Machine-learning estimates, not calculations

At the surrogate r2SCAN+rVV10 level, a film of orthorhombic VB(010) on orthorhombic Ba₂PdF₆(100) (remark: this method failed a lab check: work of separation) shows a work of separation of 1.75 J/m2. At the surrogate r2SCAN+rVV10 level, P-3m1 Sm2O2S(0001) on Pnnm OsP2(010) shows a work of separation of 1.08 J/m2. According to surrogate r2SCAN+rVV10, the Bi(0001)/TiSi₂(010) (C54 structure) interface (remark: this method has passed no lab check, and failed one on pairs that react) has a work of separation of 0.93 J/m2. According to surrogate r2SCAN+rVV10, a film of cubic Al(111) on InSe(0001) (P6̄m2) (remark: this method failed a lab check: work of separation) has a work of separation of 0.37 J/m2. At the surrogate r2SCAN+rVV10 level, a film of cubic NbRh₃(100) on cubic ZrC(100) shows a work of separation of 3.19 J/m2. At the surrogate r2SCAN+rVV10 level, a film of cubic Ta(111) on cubic ZnSe(111)B (remark: this method failed a lab check: work of separation) shows a work of separation of 2.36 J/m2. According to surrogate r2SCAN+rVV10, a film of trigonal HfTe₂(0001) on orthorhombic Ag₂SeO₄(001) (remark: this method failed a lab check: work of separation) has a work of separation of 0.38 J/m2. According to surrogate r2SCAN+rVV10, a film of orthorhombic PtGe(001) on tetragonal Si₃Ge(112) [diamond structure (110)] (remark: this method failed a lab check: work of separation) has a work of separation of 2.76 J/m2. At the surrogate r2SCAN+rVV10 level, a film of cubic CdS(110) on SnSe(010) (Cmcm) shows a work of separation of 0.37 J/m2. At the surrogate r2SCAN+rVV10 level, a film of rhombohedral Y₂C(101̄4) on rhombohedral LaAlO₃(011̄2) (remark: this method failed a lab check: work of separation) shows a work of separation of 1.52 J/m2. According to surrogate r2SCAN+rVV10, a film of hexagonal Nb₂GaC(101̄0) on cubic TmIn₃(100) has a work of separation of 1.97 J/m2. At the surrogate r2SCAN+rVV10 level, a film of cubic K(110) on tetragonal HfO₂(001) (remark: this method failed a lab check: work of separation) shows a work of separation of 0.68 J/m2.